Estimates only: a machine-learned model predicted what each named method would give, and no value below is a calculation or measurement. Some random noise has been added.

According to ML-estimated HSE06, the defect binding energy (pair and separate parts all uncharged, positive means bound) for interstitial C directly beside a single Sc atom replacing Ge in SiGe, ordered as zinc blende (the real alloy is random) equals 2.6 eV.
In ML-estimated HSE06, the capture energy (drop in energy on adding one neutral interstitial to the neutral cluster) associated with the Pt_i defect held at a monovacancy with one Se substituted in its first shell in Si (Fd-3m) is 4.58 eV.
Turning to the Hf interstitial and interstitial Ni in adjacent positions in the SiGe, ordered as zinc blende (the real alloy is random) lattice, the ML-estimated HSE06 neutral complex binding energy amounts to 1.2 eV.
Question: For Nb at an interstitial site attached to a single Zn4V defect in germanium, what is the capture energy (drop in energy on adding one neutral interstitial to the neutral cluster) in ML-estimated HSE06? Answer: about 2.3 eV.
Estimated trapping energy (energy released when the neutral cluster binds one more neutral interstitial) for the complex formed when the Na_i defect joins a monovacancy with two Bi substituted in its first shell in germanium (ML-estimated HSE06): 0.8 eV.
ML-estimated HSE06 | the nearest-neighbour pair of a substitutional Zr atom and Pt on a host lattice site in Si | binding energy (energy released when two neutral defects form a neutral pair) | about 1.37 eV
The predicted binding energy of the added interstitial for the complex formed when the Co_i defect joins the vacancy-dopant cluster As2V in Si (remark: all defects neutral), using ML-estimated HSE06, is 3.1 eV.
For the nearest-neighbour configuration of B substituting for Ge and Br on the Si sublattice in SiGe (F-43m), the binding energy (energy released when two neutral defects form a neutral pair) at the ML-estimated HSE06 level of theory is 1.51 eV.
Applied to a complex of vanadium at an interstitial site and substitutional Ru at nearest-neighbour separation in silicon, ML-estimated HSE06 gives the pair binding energy (neutral charge states, negative if unbound) as 1.9 eV.
[ML-estimated HSE06] The binding energy for a single Re atom replacing Ge and a single Pt interstitial in adjacent positions in the germanium lattice (remark: all defects neutral) is about 1.6 eV.
What does ML-estimated HSE06 give for the stepwise interstitial binding energy of Si (Fd-3m) containing an extra Zn atom between lattice sites attached to the In3V complex (remark: all defects neutral)? 2.19 eV.
If ML-estimated HSE06 is used for a pair of adjacent defects in silicon comprising a single Fe interstitial and the Ge-on-Si substitution, the resulting pairing energy (isolated neutral defects minus neutral pair, positive if bound) is 0.2 eV.
For the neutral complex binding energy of germanium containing Co occupying one Ge site and Zn at a site normally held by Ge as nearest neighbours, ML-estimated HSE06 yields about 0.4 eV.
The ML-estimated HSE06 functional places the interstitial detachment energy (cost of moving the added interstitial far from the cluster, all species neutral) for the complex formed when Cu at an interstitial site joins the Al2V cluster in Si (Fd-3m) at 2.6 eV.
Our ML-estimated HSE06 estimate of the pair binding strength (energy by which the neutral pair lies below its separate neutral constituents) for a defect pair in germanium with Y on the Ge sublattice next to interstitial Cu is about 2.66 eV.
The ML-estimated HSE06 total complex binding energy (summed formation energies of the neutral constituents minus that of the neutral cluster) for the vacancy-dopant cluster B2Mg2V in Ge is 1.72 eV.
The ML-estimated HSE06 value of the binding energy (energy released when two neutral defects form a neutral pair) for an extra W atom between lattice sites next to the vanadium-on-Si substitution in SiGe is about 1.7 eV.
